Machine-learning estimates, not calculations

We ran estimated r2SCAN+rVV10 on the cubic CoGa (111)/orthorhombic Ag₃Sn (100) interface and found that its ideal work of separation (W_sep) is 2.5 J m-2.
We ran estimated r2SCAN+rVV10 on the hexagonal WC (101̄0)/tetragonal MnIr (101) interface and found that its ideal work of separation (W_sep) is 4.4 J m-2.
When the trigonal SrGeTeO₆ (0001)/hexagonal BN (0001) interface is calculated with estimated r2SCAN+rVV10, the ideal work of separation (W_sep) is 0.3 J m-2.
When the pyrochlore Bi₂Ir₂O₇ (100)/cubic RbI (100) interface is calculated with estimated r2SCAN+rVV10 (remark: this method failed a lab check: work of separation), the ideal work of separation (W_sep) is 0.4 J m-2.
When the orthorhombic CuTe (001)/cubic TaIr₃ (111) interface is calculated with estimated r2SCAN+rVV10, the ideal work of separation (W_sep) is 1.6 J m-2.
We ran estimated r2SCAN+rVV10 on the cubic ZrRh₃ (100)/rhombohedral InF₃ (101̄4) interface (remark: this method failed a lab check: work of separation) and found that its ideal work of separation (W_sep) is 2.6 J m-2.
When the trigonal Ta₂C (0001)/orthorhombic Pd₃B (001) interface is calculated with estimated r2SCAN+rVV10, the ideal work of separation (W_sep) is 4.5 J m-2.
We ran estimated r2SCAN+rVV10 on the α-CaF₂ (111)/cubic ZnSe (111)A interface and found that its ideal work of separation (W_sep) is 0.7 J m-2.
We ran estimated r2SCAN+rVV10 on the cubic ThO₂ (110)/cubic Cu₃TaSe₄ (110) interface and found that its ideal work of separation (W_sep) is 0.9 J m-2.
When the tetragonal MnAl (001)/orthorhombic ScAlN₂ (100) [wurtzite (11-20)] interface is calculated with estimated r2SCAN+rVV10 (remark: this method failed a lab check: work of separation), the ideal work of separation (W_sep) is 2.4 J m-2.
When the Al (001)–Mg-terminated MgB₂ (0001) interface is calculated with estimated r2SCAN+rVV10 (remark: this method has passed no lab check, and failed one on pairs that react), the separation work is 2 J m-2.
We ran estimated r2SCAN+rVV10 on the tetragonal La₂O₂Te (101)/rhombohedral RbHoSe₂ (112̄0) interface and found that its ideal work of separation (W_sep) is 0.8 J m-2.
We ran estimated r2SCAN+rVV10 on the orthorhombic Hf₃AlN (010)/trigonal Ti₂O (101̄0) interface and found that its ideal work of separation (W_sep) is 4 J m-2.
We ran estimated r2SCAN+rVV10 on the cubic Xe (100)/orthorhombic AlGaN₂ (010) [wurtzite (10-10)] interface and found that its ideal work of separation (W_sep) is 0.2 J m-2.
We ran estimated r2SCAN+rVV10 on the fluorite-type PtIn₂ (110)/stannite-type Cu₂CdGeTe₄ (001) interface (remark: this method failed a lab check: work of separation) and found that its ideal work of separation (W_sep) is 1 J m-2.
When the body-centered cubic W (110)/chalcopyrite MgGeP₂ (101) interface is calculated with estimated r2SCAN+rVV10 (remark: this method failed a lab check: work of separation), the ideal work of separation (W_sep) is 3 J m-2.
When the cubic VH₂ (111)/D0a Cu₃Al (100) interface is calculated with estimated r2SCAN+rVV10, the ideal work of separation (W_sep) is 2.3 J m-2.
When the rhombohedral HgIn (101̄4)/cubic VN (100) interface is calculated with estimated r2SCAN+rVV10, the ideal work of separation (W_sep) is 1 J m-2.
We ran estimated r2SCAN+rVV10 on the body-centered cubic Nb (100)/tetragonal NbAs (103) interface and found that its ideal work of separation (W_sep) is 3.6 J m-2.
We ran estimated r2SCAN+rVV10 on the cubic Nb₃Sn (100)/rhombohedral KLaO₂ (101̄4) interface (remark: this method failed a lab check: work of separation) and found that its ideal work of separation (W_sep) is 1.4 J m-2.
When the cubic LaCd (100)/B1 MgO (100) interface is calculated with estimated r2SCAN+rVV10 (remark: this method failed a lab check: work of separation), the ideal work of separation (W_sep) is 0.5 J m-2.
When C2/m AlNbO4(001) on C2/m Ga2O3(100) is calculated with estimated r2SCAN+rVV10, the ideal work of separation (W_sep) is 0.9 J m-2.
We ran estimated r2SCAN+rVV10 on the trigonal Ag₂F (011̄1)/hexagonal NbSe₂ (0001) interface and found that its ideal work of separation (W_sep) is 0.8 J m-2.
When the CsCl-type ErMg (110)/orthorhombic Ba₂ZnSb₂ (011) interface is calculated with estimated r2SCAN+rVV10 (remark: this method failed a lab check: work of separation), the ideal work of separation (W_sep) is 1.3 J m-2.
We ran estimated r2SCAN+rVV10 on the hexagonal Ti (101̄1)/cubic Mo₃Ga (111) interface and found that its ideal work of separation (W_sep) is 5 J m-2.
We ran estimated r2SCAN+rVV10 on the orthorhombic LaGaO₃ (001)/tetragonal Ga₂AsP (112) [zincblende (110)] interface and found that its ideal work of separation (W_sep) is 1.5 J m-2.
We ran estimated r2SCAN+rVV10 on Pm-3m TmIn3(111) on I41/amd NbBO4(100) (remark: this method failed a lab check: work of separation) and found that its ideal work of separation (W_sep) is 1.7 J m-2.
We ran estimated r2SCAN+rVV10 on the hexagonal AlB₂ (0001)/cubic ZrB₁₂ (111) interface and found that its ideal work of separation (W_sep) is 4.8 J m-2.
We ran estimated r2SCAN+rVV10 on the orthorhombic Al₂TiO₅ (010)/rhombohedral SrZrN₂ (101̄4) interface and found that its ideal work of separation (W_sep) is 1.3 J m-2.
We ran estimated r2SCAN+rVV10 on the body-centered cubic Mo (110)/rhombohedral In₆WO₁₂ (123̄1̄) interface (remark: this method failed a lab check: work of separation) and found that its ideal work of separation (W_sep) is 2.9 J m-2.
We ran estimated r2SCAN+rVV10 on the cubic Fe (110)/cubic InSb (110) interface (remark: this method failed a lab check: work of separation) and found that its ideal work of separation (W_sep) is 2 J m-2.
When the cubic Ir (111)/orthorhombic Cr₃C₂ (001) interface is calculated with estimated r2SCAN+rVV10, the ideal work of separation (W_sep) is 5.4 J m-2.